Neural-network predictions for possibly hypothetical materials (not simulated directly).

an ML model of a dielectric-dependent hybrid+SOC run on β-(AlxGa1−x)2O3 (x = 0.375)–β-(AlxGa1−x)2O3 (x = 0.625) heterointerface grown on β-Al1.25Ga0.75O3(010) (remark: this method failed a lab check) finished: VBO (β-Al0.75Ga1.25O3 − β-Al1.25Ga0.75O3) = 0.1 eV
ML-r2SCAN+rVV10 run on I4/mcm silver tetrafluoroaurate (100) on a Fd-3m germanium(100) substrate (remark: this method failed a lab check) finished: work of interfacial separation = 2.1 J m⁻²
ML-DFT (r2SCAN) run on hexagonal YN (No. 194) finished: modulus of rigidity (G) = 62 GPa
ML-DFT (r2SCAN) run on monoclinic HgCd4Bi2Te8 (No. 3) finished: high-frequency dielectric constant ε∞ (r2SCAN) = 11
ML-r2SCAN with HSE06 band edges run on diamond(111) covered by TiCu2Al (remark: this method failed a lab check) finished: electron Schottky barrier = 4.1 eV
ML-DFT (r2SCAN) run on cubic ordered Mo0.875W0.125C (No. 225) finished: modulus of rigidity (G) = 214 GPa
ML-r2SCANh run on triclinic Nb2ON2F (No. 2) finished: formation energy per atom = -2.1 eV/atom
ML-r2SCAN with HSE06 band edges run on V3Rh on β-Ga2O3(001) (remark: this method failed a lab check) finished: electron Schottky barrier = 0.0 eV
ML-DFT (r2SCAN) run on tetragonal Ti3Be10Ge6B5 (No. 123) finished: plasma energy ħω_p = 3.9 eV
ML-r2SCAN+rVV10 run on interface between hafnium(0001) and Sr-ended orthorhombic perovskite-type strontium hafnate (010) (remark: this method failed a lab check) finished: work of separation (WoS) = 1.4 J m⁻²
ML-r2SCAN+rVV10 run on orthorhombic BiNbCl8 (101) surface (No. 62) finished: ionization potential = 8.0 eV
ML-DFT (r2SCAN) run on orthorhombic RaTiO3 (No. 38) finished: static εr = 39
ML-DFT (r2SCAN) run on tetragonal Sr2Al10IrRh (No. 123) finished: plasma energy ħω_p = 4.5 eV
ML-DFT (r2SCAN) run on Ca2Pt6As3 (P-62m) finished: plasma energy ħω_p = 2.9 eV
ML-DFT (r2SCAN) run on Zr2SiN4 (Fd-3m) finished: modulus of rigidity (G) = 144 GPa
ML-r2SCAN+U run on GdZnAsO (P4/nmm), neutral Zn vacancy, Zn-rich finished: defect formation energy = 1.5 eV
ML-r2SCAN with HSE06 band edges run on BaNbSbO6 (P-31c), W on Nb's site (remark: further charges may be stable) finished: (+/0) level relative to the valence band maximum = 3.3 eV
ML-r2SCAN+rVV10 run on amorphous As32Te26S17Ge25 (remark: a learned potential made the glass) finished: ρ = 4.7 g/cm3
an ML model of the study of a defect (r2SCAN, against HSE06's band edges, with one trapped carrier's self-interaction removed) run on trigonal Ca2MgO3 (No. 164), rhodium atom occupying a calcium lattice site (remark: further charges may be stable) finished: E_f(defect) at EF = (EV + EC)/2 for the most favorable chemical potentials = 0.8 eV
ML-r2SCAN+D4 run on monoclinic VCu3P2 (021) surface (No. 4) finished: workfunction = 4.8 eV
ML-hybrid DFT (HSE06) run on cubic Sr2CaVO6 (No. 225) finished: predicted energy gap = 0.0 eV
ML-r2SCAN+rVV10 run on KGaP2S7 (C2) finished: formation energy per atom = -0.6 eV/atom
ML-DFT (r2SCAN) run on tetragonal Ba2HfSi8O20 (001) surface (No. 97) finished: surface formation energy = 1.4 J m⁻²
ML-r2SCAN+rVV10 run on tetragonal SrMgBi (No. 129) finished: incompressibility = 34 GPa